ScNiRhPt (space group Pmmm) by ML-DFT (r2SCAN) → bulk modulus 190 GPa
P-3m1 Ti2O(10-10) on Fd-3m Si(100) by ML-r²SCAN+rVV10 with HSE06 band edges (remark: this method failed a lab check) → electron barrier 0.51 eV